Within ML-DFT-r2SCAN, a dilute Ga solute in Ir [Fm-3m] is found to have a solution energy relative to the elemental solute of -0.5 eV.

YIr2 on a SiGe(110) substrate was studied in ML-r2SCAN with HSE06 band edges (remark: this method failed a lab check), where its electron barrier height equals 0.7 eV.